Estimates, from a fitted model

compound | ML-estimated band gap [electron volts]
Zn0.5706Cd0.3804Cu0.0141S: 2.9
Nb6CoMoO19: 2.3
NaEuS1.75O0.25: 1.7
NiO0.93F0.07: 3.8
Ho3K3Sb3InP2: 1.0
K2Cd2.91Mg0.09Te4: 2.2
Mn0.17Al0.83N: 4.5
Ho4Te3O4: 1.4
Sr0.6Ba1.4YTaO6: 4.6
CuZn2SiTe4: 1.6
Na2CaNd0.4V3.6O12: 3.0
C4O4N2MnCl2: 4.3
Eu0.36Sr0.64MnO3 (space group Pnma): 1.2
KGe2P3: 1.5
Sr2GeCl0.32O3.68: 4.8
InP0.88As0.12: 1.2
Rh1.2Gd0.8O3: 1.9
MnTl2O5: 1.6
KCa4Si8H16O28F: 7.3
Bi2TeI2O11: 3.2
K2SrSnS4: 3.2
Rb4CuBi2Br12: 1.7
SnSbPSe4: 1.2
Sr3Ag2Hg9S6Cl14: 2.7
TlCdAsS3: 2.2
Er4Ge2S3O7: 3.3
Ge0.1Sn0.9S2: 2.4
YbC4NO10: 3.7
LaP3Co2O12: 3.0
Cd0.92Cr0.08TeI: 1.7
GdBiO3: 3.1
Ni2Mo3S8: 0.58